Estimated by a model fitted to DFT

formula  space group  system  functional  result
wurtzite GaN  -  Ni_Ga-F_i complex  ML-predicted HSE06  binding energy (positive if they attract) (Fermi level at mid-gap) -0.19 eV
silicon  -  complex of Mo on the Si site and N at a Si site  ML-estimated HSE06  neutral-state association energy 1.86 eV
zinc-blende ZnS  -  Ti substituting for Zn in the first coordination shell of interstitial H  surrogate HSE06  complex binding energy for total charge +3 -0.86 eV
α-quartz SiO2  -  nearest-neighbor pair of phosphorus substituting for oxygen and hafnium on the silicon site  ML-HSE06  binding energy in the neutral charge state 0.28 eV
2H-WSe2  -  magnesium at a tungsten site next to a cobalt interstitial  ML-estimated HSE06  binding energy (positive if they attract) (Mg_W(-2) + Co_i(+1) → Mg_W–Co_i(-1)) 1.19 eV
wurtzite AlN  P63mc  Si on Al's site next to interstitial Li  surrogate HSE06  binding energy of the pair in charge state +2 -0.57 eV
cubic InP  F-43m  first-neighbour pair formed by P at an interstitial site and the Be interstitial  ML-HSE06  complex binding energy for total charge +3 -0.29 eV
bixbyite In2O3  -  1NN complex of one Al atom in place of a host In atom with interstitial Cu  ML-HSE06  association energy for Al_In(0) + Cu_i(+2) → Al_In–Cu_i(+2) 0.52 eV
rutile TiO2  P42/mnm  complex of In on the Ti site and S at an O site  estimated HSE06  binding energy (positive if they attract) (In_Ti(-1) + S_O(+2) → In_Ti–S_O(+1)) 0.21 eV
Ge-I  -  Ag at a site normally held by Ge in the first coordination shell of Be occupying one Ge site  ML-estimated HSE06  neutral binding energy 0.77 eV
zinc-blende GaAs  -  substitutional Br on the As site with Zn on the Ga sublattice as its nearest neighbour  surrogate HSE06  binding energy for all-neutral constituents 1.71 eV
HfZrO4  Pc  In_Hf-N_O complex, an ordered alloy  estimated HSE06  Fermi-level-dependent binding energy at mid-gap -0.15 eV
zinc-blende GaSb  -  single Ag atom replacing Ga adjacent to a single In atom replacing Ga  estimated HSE06  binding energy (positive if they attract) (Fermi level at mid-gap) -0.04 eV
rutile SnO2  P42/mnm  nearest-neighbour configuration of interstitial F and As occupying one Sn site  estimated HSE06  stabilization energy of the pair in As_Sn(+1) + F_i(0) → As_Sn–F_i(+1) 0.24 eV
monoclinic HfO2  -  Cd_Hf-S_O pair  surrogate HSE06  defect-pair binding energy for Cd_Hf(-2) + S_O(+2) → Cd_Hf–S_O(0) 1.94 eV
cubic BAs  F-43m  N on As's site next to interstitial Na  ML-estimated HSE06  binding energy with pair and constituents neutral 1.06 eV
h-BN  P63/mmc  oxygen substituting for nitrogen paired with a manganese atom at an interstitial site  ML-estimated HSE06  energy lowering upon pairing, O_N(+1) + Mn_i(+1) → O_N–Mn_i(+2) -1.5 eV
zircon (ZrSiO4)  -  complex of Mo occupying one Si site and substitutional W on the Zr site at nearest-neighbour separation  estimated HSE06  binding energy with the Fermi level at the valence band's top -1.13 eV
Cu2O  Pn-3m  N atom at an interstitial site beside substitutional Te on the O sublattice  estimated HSE06  energy released by the reaction Te_O(0) + N_i(0) → Te_O–N_i(0) 0.07 eV
β-Ga2O3  -  N at a site normally held by O with one Sn atom in place of a host Ga atom as its nearest neighbour  surrogate HSE06  binding energy (positive if they attract) (between neutral defects) 2.48 eV
4H-SiC  -  complex of a F_C substitution and palladium substituting for carbon  surrogate HSE06  binding energy for E_F pinned at mid-gap 1.66 eV
orthorhombic Si2N2O  -  first-neighbour pair formed by As at a site normally held by N and the Hf_Si substitutional defect  estimated HSE06  energy lowering upon pairing, As_N(+2) + Hf_Si(0) + h⁺ → As_N–Hf_Si(+3) 1.4 eV
wurtzite ZnO  P63mc  P on O's site next to Sn on Zn's site  ML-HSE06  energy released by the reaction P_O(0) + Sn_Zn(+2) → P_O–Sn_Zn(+2) 0.54 eV
zircon-type HfSiO4  -  S substituting for O as a nearest neighbour of C substituting for Hf  surrogate HSE06  binding energy of the neutral pair 2.43 eV
m-ZrO2  -  Sn at a site normally held by Zr directly beside Ca on the Zr sublattice  ML-estimated HSE06  binding energy (positive if they attract) (Fermi level at the conduction band's bottom) -0.51 eV
diamond  -  Ti substituting for C and substitutional Mg on the C site on neighbouring sites  ML-predicted HSE06  reaction energy gain for Mg_C(-2) + Ti_C(0) → Mg_C–Ti_C(-2) 0.74 eV
tetragonal SrTiO3  I4/mcm  Al on Ti's site next to Zn on Sr's site  ML-estimated HSE06  binding energy of the complex formed via Al_Ti(-1) + Zn_Sr(-2) → Al_Ti–Zn_Sr(-3) -0.06 eV
InGaZnO4  P2/m  N on O's site next to Y on In's site, an ordered alloy  ML-HSE06  binding energy (positive if they attract) (between neutral defects) -0.18 eV
cubic Y2O3  Ia-3  one Nb atom in place of a host Y atom as a nearest neighbour of O at an interstitial site  estimated HSE06  binding energy for all-neutral constituents 5.04 eV
theta-Al2O3  -  O vacancy beside Na on the Al site  ML-HSE06  energy released by the reaction Na_Al(-2) + v_O(+2) → Na_Al–v_O(0) 3.59 eV
litharge-type SnO  -  Al_Sn-Sb_Sn complex  ML-estimated HSE06  binding energy for all-neutral constituents 0.59 eV
fluorite CeO2  -  complex of interstitial Li and Zr occupying one Ce site at nearest-neighbour separation  ML-estimated HSE06  binding energy with pair and constituents neutral 0.37 eV